Machine-learning estimates for real and hypothetical materials (not first-principles results):

When NaMgScMoO6 in C2, No. 5 is calculated with ML-r²SCAN (remark: without LO-TO splitting), the highest-frequency Γ mode without LO–TO splitting is 820 cm-1.